Approximate values from a learned model for materials that may not exist (not simulated directly):

ML-DFT-r2SCAN run on Ta11Mo6Ir3Pt3Au3 (P4/mmm) finished: universal anisotropy index = 0.3
ML-DFT-r2SCAN run on GaPt2Sc6 (Immm) finished: universal anisotropy index = 0.27
ML-r2SCAN+rVV10 run on ZrInS2 (P-3m1) finished: universal anisotropy index = 3
ML-DFT-r2SCAN run on SnZn14Sb (P-6m2) finished: universal anisotropy index = 1.0
ML-DFT-r2SCAN run on Sc2N (P-3m1) finished: universal anisotropy index = 4
ML-DFT-r2SCAN run on CaAuZn2Mo (Imm2) finished: universal anisotropy index = 0.9
ML-DFT-r2SCAN run on PbTi2B (Cmcm) finished: universal anisotropy index = 0.5
ML-DFT-r2SCAN run on Au6In3MgNd5 (Fm-3m) finished: universal anisotropy index = 0.22
ML-DFT-r2SCAN run on K5PN4F2 (Amm2) finished: universal anisotropy index = 0.7
ML-DFT-r2SCAN run on Sr2Ni4AuIn3 (P-4m2) finished: universal anisotropy index = 1.1
ML-DFT-r2SCAN run on RhPt6Ni12Fe2Al3 (P-1) finished: universal anisotropy index = 0.7
ML-DFT-r2SCAN run on Ga8Zn (I4/mmm) finished: universal anisotropy index = 1.5
ML-DFT-r2SCAN run on PdTi2P2 (P6_3/mmc) finished: universal anisotropy index = 3
ML-DFT-r2SCAN run on ZnK6O4 (P6_3mc) finished: universal anisotropy index = 0.09
ML-DFT-r2SCAN run on IrCeGe (Pnma) finished: universal anisotropy index = 0.7
ML-DFT-r2SCAN run on PdRu5Sc6 (Immm) finished: universal anisotropy index = 0.28
ML-DFT-r2SCAN run on ZnF2 (C2/c) finished: universal anisotropy index = 1.5
ML-r2SCAN+rVV10 run on SnNaRbAs2 (Cmcm) finished: universal anisotropy index = 1.1
ML-r2SCAN+rVV10 run on AlCdSbS (Pmn2_1) finished: universal anisotropy index = 0.5
ML-DFT-r2SCAN run on V5SbTe (Fm-3m) finished: universal anisotropy index = 0.16
ML-DFT-r2SCAN run on Bi2ErO4Te (P4/mmm) finished: universal anisotropy index = 1.5
ML-r2SCAN+rVV10 run on Al4CrAgTe8 (C2) finished: universal anisotropy index = 0.7
ML-DFT-r2SCAN run on Y3LiGeS7 (P6_3) finished: universal anisotropy index = 0.9
ML-DFT-r2SCAN run on Ru2SnZr2HfO12 (P-1) finished: universal anisotropy index = 0.9
ML-DFT-r2SCAN run on Na2H3PO8Se (Pc) finished: universal anisotropy index = 0.6
ML-DFT-r2SCAN run on PdGaSi (P-62m) finished: universal anisotropy index = 0.7
ML-DFT-r2SCAN run on RuBaSi3 (I4mm) finished: universal anisotropy index = 0.19
ML-r2SCAN+U run on Ni12O13 (C2/m) finished: universal anisotropy index = 0.07
ML-DFT-r2SCAN run on Eu3GaO6 (P1) finished: universal anisotropy index = 0.27
ML-DFT-r2SCAN run on CuRh5Ge4 (P4/mmm) finished: universal anisotropy index = 0.8
ML-DFT-r2SCAN run on ZnCo2Ge2 (Pmma) finished: universal anisotropy index = 0.23
ML-DFT-r2SCAN run on VTa2Si2 (P4/mbm) finished: universal anisotropy index = 0.27